Neural-network predictions for real and hypothetical materials:

According to ML-r2SCAN meta-GGA, the amorphous SiO$_2$/HfO$_2$ interface modified by an oxide layer of 50 at.% La and 50 at.% Yb on a cation basis (remark: a learned potential made the glass; this method failed a lab check; the HfO2 is largely crystalline) has a threshold shift of -0.47 V. According to ML-r2SCAN meta-GGA, the amorphous SiO$_2$/HfO$_2$ interface modified by an oxide layer of 75 at.% P and 25 at.% Pb on a cation basis (remark: a learned potential made the glass; this method failed a lab check; the HfO2 is largely crystalline) has a threshold shift of -0.70 V. According to ML-r2SCAN meta-GGA, a-SiO$_2$/a-HfO$_2$ (Ge oxide layer, 3.6×10¹⁴ cations cm⁻²) (remark: a learned potential made the glass; this method failed a lab check; the HfO2 is largely crystalline) has a threshold shift of -0.06 V. At the ML-r2SCAN meta-GGA level, the amorphous SiO$_2$/HfO$_2$ interface modified by an oxide layer of 75 at.% Al and 25 at.% Pb on a cation basis (remark: a learned potential made the glass; this method failed a lab check; the HfO2 is largely crystalline) shows a threshold shift of -0.21 V. At the ML-r2SCAN meta-GGA level, the amorphous SiO$_2$/HfO$_2$ interface modified by an oxide layer of 50 at.% Li and 50 at.% Rb on a cation basis (remark: a learned potential made the glass; this method failed a lab check; the HfO2 is largely crystalline) shows a threshold shift of -1.61 V. According to ML-r2SCAN meta-GGA, the amorphous SiO$_2$/HfO$_2$ interface modified by an oxide layer of 75 at.% La and 25 at.% Eu on a cation basis (remark: a learned potential made the glass; this method failed a lab check; the HfO2 is largely crystalline) has a threshold shift of -0.60 V. According to ML-r2SCAN meta-GGA, the amorphous SiO$_2$/HfO$_2$ interface modified by an oxide layer of 50 at.% Al and 50 at.% Sn on a cation basis (remark: a learned potential made the glass; this method failed a lab check; the HfO2 is largely crystalline) has a threshold shift of 0.05 V. At the ML-r2SCAN meta-GGA level, the amorphous SiO$_2$/HfO$_2$ interface modified by an oxide layer of 75 at.% Sc and 25 at.% Lu on a cation basis (remark: a learned potential made the glass; this method failed a lab check; the HfO2 is largely crystalline) shows a threshold shift of -0.15 V. According to ML-r2SCAN meta-GGA, the amorphous SiO$_2$/HfO$_2$ interface modified by an oxide layer of 75 at.% Ho and 25 at.% Dy on a cation basis (remark: a learned potential made the glass; this method failed a lab check; the HfO2 is largely crystalline) has a threshold shift of -0.35 V. At the ML-r2SCAN meta-GGA level, amorphous SiO2/HfO2 with an oxide layer of 50% B and 50% Gd, at 10.9×10¹⁴ cations/cm² (remark: a learned potential made the glass; this method failed a lab check; the HfO2 is largely crystalline) shows a threshold shift of -0.32 V. At the ML-r2SCAN meta-GGA level, the amorphous SiO$_2$/HfO$_2$ interface modified by an oxide layer of 75 at.% Lu and 25 at.% Y on a cation basis (remark: a learned potential made the glass; this method failed a lab check; the HfO2 is largely crystalline) shows a threshold shift of -0.27 V. At the ML-r2SCAN meta-GGA level, the amorphous SiO$_2$/HfO$_2$ interface modified by an oxide layer of 50 at.% Lu and 50 at.% Y on a cation basis (remark: a learned potential made the glass; this method failed a lab check; the HfO2 is largely crystalline) shows a threshold shift of -0.31 V. According to ML-r2SCAN meta-GGA, the amorphous SiO$_2$/HfO$_2$ interface modified by an oxide layer of 75 at.% Na and 25 at.% In on a cation basis (remark: a learned potential made the glass; this method failed a lab check; the HfO2 is largely crystalline) has a threshold shift of -1.33 V. At the ML-r2SCAN meta-GGA level, the amorphous SiO$_2$/HfO$_2$ interface modified by an oxide layer of 50 at.% Sm and 50 at.% Ge on a cation basis (remark: a learned potential made the glass; this method failed a lab check; the HfO2 is largely crystalline) shows a threshold shift of -0.26 V. At the ML-r2SCAN meta-GGA level, the amorphous SiO$_2$/HfO$_2$ interface modified by an oxide layer of 75 at.% In and 25 at.% Ag on a cation basis (remark: a learned potential made the glass; this method failed a lab check; the HfO2 is largely crystalline) shows a threshold shift of -0.48 V. At the ML-r2SCAN meta-GGA level, the amorphous SiO$_2$/HfO$_2$ interface modified by an oxide layer of 50 at.% Dy and 50 at.% Ta on a cation basis (remark: a learned potential made the glass; this method failed a lab check; the HfO2 is largely crystalline) shows a threshold shift of -0.18 V. According to ML-r2SCAN meta-GGA, the amorphous SiO$_2$/HfO$_2$ interface modified by an oxide layer of 75 at.% Sr and 25 at.% Te on a cation basis (remark: a learned potential made the glass; this method failed a lab check; the HfO2 is largely crystalline) has a threshold shift of -1.02 V. At the ML-r2SCAN meta-GGA level, the amorphous SiO$_2$/HfO$_2$ interface modified by an oxide layer of 50 at.% Na and 50 at.% Nb on a cation basis (remark: a learned potential made the glass; this method failed a lab check; the HfO2 is largely crystalline) shows a threshold shift of -1.03 V. According to ML-r2SCAN meta-GGA, the amorphous SiO$_2$/HfO$_2$ interface modified by an oxide layer of 75 at.% Cs and 25 at.% Ac on a cation basis (remark: a learned potential made the glass; this method failed a lab check; the HfO2 is largely crystalline) has a threshold shift of -1.86 V. According to ML-r2SCAN meta-GGA, the amorphous SiO$_2$/HfO$_2$ interface modified by an oxide layer of 50 at.% Ba and 50 at.% La on a cation basis (remark: a learned potential made the glass; this method failed a lab check; the HfO2 is largely crystalline) has a threshold shift of -1.06 V. At the ML-r2SCAN meta-GGA level, the amorphous SiO$_2$/HfO$_2$ interface modified by an oxide layer of 50 at.% Eu and 50 at.% Ho on a cation basis (remark: a learned potential made the glass; this method failed a lab check; the HfO2 is largely crystalline) shows a threshold shift of -0.39 V. At the ML-r2SCAN meta-GGA level, the amorphous SiO$_2$/HfO$_2$ interface modified by an oxide layer of 75 at.% Be and 25 at.% Ga on a cation basis (remark: a learned potential made the glass; this method failed a lab check; the HfO2 is largely crystalline) shows a threshold shift of 0.14 V. At the ML-r2SCAN meta-GGA level, amorphous SiO2/HfO2 with an oxide layer of 75% V and 25% Ra (remark: a learned potential made the glass; this method failed a lab check; the HfO2 is largely crystalline) shows a threshold shift of -0.60 V. At the ML-r2SCAN meta-GGA level, the amorphous SiO$_2$/HfO$_2$ interface modified by an oxide layer of 75 at.% Ac and 25 at.% Pa on a cation basis (remark: a learned potential made the glass; this method failed a lab check; the HfO2 is largely crystalline) shows a threshold shift of -0.45 V.